At the ML-r2SCAN level, the amorphous SiO2/HfO2 interface modified by an oxide layer of 75 at.% V and 25 at.% Ga on a cation basis (remark: a learned potential made the glass; this method failed a lab check; the HfO2 is largely crystalline) shows a change in threshold voltage of -0.105 V.
At the ML-r2SCAN level, YCa4Si4 (I4/m) shows an estimated energy band gap of 0.00 eV.